ML estimates for materials that may not exist

triclinic Na2MgBe3Sb2Te12 (P1, #1) by ML-r²SCAN+rVV10 -> shear modulus 11 GPa
amorphous As17Sb13Ge5S65 by ML-r²SCAN+D3 (remark: a learned potential made the glass) -> formation energy -0.1 eV/atom
hexagonal RaMnO3(11-20) slab (P63cm, #185) by ML-r2SCAN meta-GGA -> ionization energy 4.1 eV
tetragonal Fe2Bi3Au (P4mm, #99) by ML-r2SCAN meta-GGA -> estimated band gap 0.0 eV
perovskite SrBiO3(011)/CrB-type NiB(111) by ML-r²SCAN+rVV10 (remark: this method failed a lab check) -> work of separation 2.0 J/m²
tetragonal Y4Cu2AuSb8(100) slab (P-4m2, #115) by ML-r²SCAN+rVV10 -> surface energy 1.0 J/m2
double-layer Nb2PdSe6 by ML-r²SCAN+rVV10 (remark: this method failed a lab check) -> work of separation 0.35 J/m²
hexagonal Nb2AlC (P63/mmc, #194) by ML-r2SCAN meta-GGA -> mean linear thermal expansion at 300 K 6 ppm/K